Neither calculated nor measured, every value below is a machine-learned model's estimate of what the named method would find. Some random noise has been added.

The predicted E_b (energy released on pairing) for neutral defects for a vacancy of Ge next to interstitial C in zinc-blende SiGe (F-43m, an ordered alloy), using ML-predicted DFT-HSE06, is about 3.54 eV.
The interstitial-to-cluster binding energy that ML-predicted DFT-HSE06 assigns to an extra Fe atom between lattice sites trapped by a dopant-vacancy complex of composition N3V in diamond-cubic Ge (Fd-3m) (remark: all defects neutral) is about 1.6 eV.
Turning to the complex formed when a single Co interstitial joins a cluster of two Sb substituted next to a vacancy in diamond cubic Si (Fd-3m), the ML-predicted DFT-HSE06 attachment energy (one extra neutral interstitial joining a neutral cluster, positive if bound) amounts to about 3.2 eV.
Density functional theory with ML-predicted DFT-HSE06 puts the attachment energy (one extra neutral interstitial joining a neutral cluster, positive if bound) for Co at an interstitial site held at a vacancy with three P on neighbouring lattice sites in diamond cubic Si (Fd-3m) at about 3.47 eV.
Density functional theory with ML-predicted DFT-HSE06 puts the sequential binding energy (energy with which the preformed neutral cluster holds one further neutral interstitial) for the Zn_i defect held at a cluster of three C substituted next to a vacancy in diamond-cubic Ge (Fd-3m, cubic) at 4.93 eV.
We consider a hydrogen–platinum defect pair (Hᵢ–Ptᵢ) in diamond-cubic germanium (Fd3̄m, No. 227), for which the ML-predicted DFT-HSE06 binding energy of the complex (energy released on pairing) for neutral pair from neutral constituents is about 0.99 eV.
